{"formula": "BaLa₃Y₂ScHfO₁₂", "sg": "P2₁, no. 4", "xc": "ML-r2SCAN", "bulk modulus [GPa]": 146}
{"formula": "amorphous SiO2/HfO2 with an oxide layer of 50% Dy and 50% Ti", "xc": "ML-r2SCAN", "remark": "a learned potential made the glass; this method failed a lab check; the HfO2 is largely crystalline", "threshold shift [V]": -0.193}